Estimates for ideal, clean interfaces

Formula  Functional  Remark  Work per unit area to separate the interface into two free surfaces [J m-2]
Cu<sub>15</sub>Si<sub>4</sub>(100) (I-43d) on Ti<sub>3</sub>AlC(100) (Pm-3m)  surrogate r²SCAN+rVV10  -  3.1
HoTl(111) (Pm-3m) on molybdenum ditelluride (0001) (P6<sub>3</sub>/mmc)  surrogate r²SCAN+rVV10  this method failed a lab check: work of separation  0.96